Compound	Space group	System	Functional	Impurity solution energy relative to its pure element [eV]
Au	Fm-3m	isolated Ru impurity	ML-r²SCAN	1.4